Estimates, from a fitted model

As discussed, the ML-estimated highest phonon frequency of CoOSSc is 69.2 meV.